ML-r2SCAN predicts that Er(ClO4)3·H2O [P-1] has a me* of 3.1 m_e.
ML-r2SCAN gives Tl2(O2)F6 [P1] a me* of 2.14 m_e.
ML-r2SCAN+rVV10 predicts that Rb3SnS3 [C2/m] has a me* of 0.72 m_e.
ML-r2SCAN predicts that Zr15ReO32 [P1] has a me* of 18.3 m_e.
ML-r2SCAN+U predicts that Ca4Sr2Sn2Co4O15 [Cc] has a me* of 5.6 m_e.
ML-r2SCAN+rVV10 gives C18K10F2N2O [P-1] a me* of 2.39 m_e.
ML-r2SCAN+rVV10 predicts that GdSc7Cl24 [Fm-3m] has a me* of 8.2 m_e.
ML-r2SCAN+rVV10 predicts that C10H8Er2N4O14As [C2/c] has a me* of 13.4 m_e.
ML-HSE06 with spin-orbit coupling where it matters, over all directions predicts that Ga4In2O9 [C2/m] has a me* of 0.263 m_e.
ML-r2SCAN predicts that Na2Cd2UO6 [C2/m] has a me* of 26.8 m_e.
ML-r2SCAN predicts that Pb3ZnWO6 [C2/c] has a me* of 0.72 m_e.
ML-r2SCAN+rVV10 predicts that C26H34N2O4 [P-1] has a me* of 6.6 m_e.
ML-HSE06 with spin-orbit coupling where it matters, over all directions gives K2Sr3Nb2MoN8 [Pnn2] a me* of 1.34 m_e.
ML-r2SCAN+U predicts that Cr7TiO12 [P1] has a me* of 6.3 m_e.
ML-r2SCAN+rVV10 gives CsKNa2Mg2S4 [P-1] a me* of 0.33 m_e.
ML-r2SCAN predicts that SnNb2O6 [R3] has a me* of 4.9 m_e.